These calculated values have been blurred a little, so none is exact.

Our approximate DFT (r2SCAN) estimate of the minimum computed energy of the pair at 4.04 Å relative to the pair at its shortest separation (total charge -2) for Hf-site Y next to O-site N in zircon-type HfSiO4 is about -0.4 eV.
At the approximate DFT (r2SCAN) level, the minimum computed energy of the pair at 3.73 Å relative to the pair at its shortest separation (total charge +4) for a vacancy on the O sublattice next to Hf-site W in monoclinic HfO2 (P2_1/c, monoclinic) is -0.2 eV.
As for a vacancy on the O sublattice next to O-site C in bixbyite In2O3, the minimum computed energy of the pair at 4.64 Å relative to the pair at its shortest separation (total charge 0) with approximate DFT (r2SCAN) comes out at 1.68 eV.
The approximate DFT (r2SCAN) value of the minimum computed energy of the pair at 4.18 Å relative to the pair at its shortest separation (total charge -3) for O-site N next to Hf-site Mg in ferroelectric orthorhombic HfO2 is about -0.63 eV.
According to approximate DFT (r2SCAN), the minimum computed energy of the pair at 3.62 Å relative to the pair at its shortest separation (total charge +1) for Ga on Si's site next to O on C's site in 4H-SiC (P63mc) equals about 1.4 eV.
Approximate DFT (r2SCAN) minimum computed energy of the pair at 4.78 Å relative to the pair at its shortest separation (total charge -2) for As-site Si next to As-site C in cubic BAs (F-43m, cubic): about -0.27 eV.
For Sn-site Sb next to O-site F in rutile SnO2, the approximate DFT (r2SCAN) minimum computed energy of the pair at 3.81 Å relative to the pair at its shortest separation (total charge +2) is about -0.45 eV.
The minimum computed energy of the pair at 4.24 Å relative to the pair at its shortest separation (total charge -3) for Mg on Hf's site next to N on O's site in monoclinic HfO2 (P21/c), according to approximate DFT (r2SCAN), is about -0.72 eV.
If approximate DFT (r2SCAN) is used for As-site S next to Ga-site Cu in zinc-blende GaAs (F-43m, cubic), the resulting minimum computed energy of the pair at 4.7 Å relative to the pair at its shortest separation (total charge -1) is about 0.51 eV.
Entry for O-site N next to Ge-site As in argutite (GeO2): approximate DFT (r2SCAN) minimum computed energy of the pair at 3.93 Å relative to the pair at its shortest separation (total charge 0) = about 0.55 eV.
According to approximate DFT (r2SCAN), the minimum computed energy of the pair at 4.43 Å relative to the pair at its shortest separation (total charge -3) for C on O's site next to Y on Hf's site in HfZrO4 (Pc, an ordered alloy) equals -0.46 eV.
In this work, the minimum computed energy of the pair at 3.63 Å relative to the pair at its shortest separation (total charge -1) for Ge-site Si next to O-site N in alpha-quartz GeO2 (P3_121, trigonal) at the approximate DFT (r2SCAN) level is about -0.35 eV.
[approximate DFT (r2SCAN)] The minimum computed energy of the pair at 4.33 Å relative to the pair at its shortest separation (total charge +1) for Al-site La next to O-site Cl in alpha-Al2O3 (R-3c, rhombohedral) is about 0.70 eV.
The approximate DFT (r2SCAN) number for the minimum computed energy of the pair at 4.42 Å relative to the pair at its shortest separation (total charge -2) of O-site N next to Hf-site La in HfO2 (Pca2_1, orthorhombic) is -0.4 eV.
In the case of a vacancy on the Be sublattice next to O-site F in wurtzite BeO, the minimum computed energy of the pair at 2.72 Å relative to the pair at its shortest separation (total charge -1) from approximate DFT (r2SCAN) is about 1.1 eV.
The predicted minimum computed energy of the pair at 3.22 Å relative to the pair at its shortest separation (total charge +2) for a vacancy on the O sublattice next to Al-site Y in corundum (Al2O3), using approximate DFT (r2SCAN), is about 1.0 eV.
